# Properties predicted by machine learning for possibly hypothetical materials

When tetragonal ZrNiRh2 (P4/mmm) is calculated with ML-r²SCAN, the Poisson's ratio is 0.294.